Machine-learning estimates, not calculations

## theta-Al2O3 in C2/m, nearest-neighbour pair of an extra H atom between lattice sites and the Be-on-Al substitution
ML-predicted HSE06 results
remark: shallow levels aren't counted
transition level for +1/0 relative to the VBM: 0.26 eV